Values estimated by a neural network for real and hypothetical materials (not simulated directly):

Calculations on Ta2Se on β-Ga2O3(100) with ML-r2SCAN with HSE06 band edges (remark: this method failed a lab check) yield an n-type barrier height of 0.34 eV.

Calculations on substitutional tellurium on the hydrogen site ($\mathrm{Te_{H}}$) in RbLiSeO$_{3}$·2H$_{2}$O [P1] (defect formation energy minimized over growth conditions) with ML-r2SCAN with HSE06 band edges (remark: further charges may be stable) yield a formation energy ΔE$_{f}$ with the Fermi level at the center of the bandgap of 2.34 eV.

Calculations on orthorhombic As$_{2}$O$_{5}$(100) deposited on tetragonal CdSnAs$_{2}$(100) with ML-r2SCAN+rVV10 with HSE06 band edges yield a valence band lineup (As$_{2}$O$_{5}$ measured from CdSnAs$_{2}$) of -3.44 eV.

Calculations on intermetallic Sc$_{4}$Al$_{3}$Sn [Pmm2] with ML-r2SCAN-L yield a ΔE$_{f}$ of -0.49 eV per atom.

With ML-r2SCAN with HSE06 band edges, we obtain for C vacancy in CaB2C14 [Imm2] (remark: further charges may be stable) an E(+/0) - E$_{VBM}$ of 0.36 eV.

Calculations on the indium cobalt tungsten oxide In$_{2}$Co$_{3}$WO$_{6}$ [Pc] with ML-r2SCAN+U yield a ΔE$_{f}$ of -1.38 eV per atom.

Calculations on Sr$_{4}$N$_{6}$O$_{19}$ [Cmme] with ML-DFT (r2SCAN) yield an average electron effective mass of 6.5 m_0.

Calculations on Rb$_{2}$B$_{2}$Te$_{5}$ [Aea2] with ML-hybrid DFT (HSE06) yield a predicted E$_{gap}$ of 1.87 eV.

With ML-r2SCAN+rVV10 with HSE06 band edges, we obtain for Pb(111) deposited on In$_{2}$O$_{3}$(110) (bixbyite structure) an n-type barrier height of -0.17 eV.

Calculations on Y$_{2}$O$_{2}$Se [C2/m] (at a temperature of 300 K) with ML-r2SCAN+U yield a lattice thermal conductivity κ$_{pure}$ of isotopically pure material of 10.1 W/mK.

With ML-r2SCAN+rVV10, we obtain for the (10-2) facet of Cd$_{2}$Be$_{3}$Se$_{4}$Te [P2$_{1}$] a specific surface energy of 0.47 J/m².

Calculations on the barium thulium oxide BaTm$_{2}$O$_{4}$ [Cmcm] with ML-r2SCAN+rVV10 yield a κ$_{L}$ (avg., isotopically pure, 300 K, r2SCAN-BTE) of 8.0 W/mK.

Calculations on CaEu$_{2}$V$_{6}$Ga$_{8}$Ag$_{2}$ [P4/mbm] with ML-DFT (r2SCAN) yield a plasma frequency of 1.82 eV.

With ML-r2SCAN+rVV10, we obtain for P4/nmm LaOCl(001) on I41/a BaMoO4(001) (remark: this method failed a lab check) an ideal work of separation (W$_{sep}$) of 0.72 J/m².

With ML-r2SCAN+rVV10, we obtain for the (11-1) surface of VSe4Br [C2/c] a specific surface energy of 0.19 J/m².

Calculations on P63/m Ca5P3O12F(11-20) on Fm-3m BaF2(111) with ML-r2SCAN+rVV10 with HSE06 band edges yield a valence band lineup (Ca$_{5}$P$_{3}$O$_{12}$F measured from BaF$_{2}$) of 1.83 eV.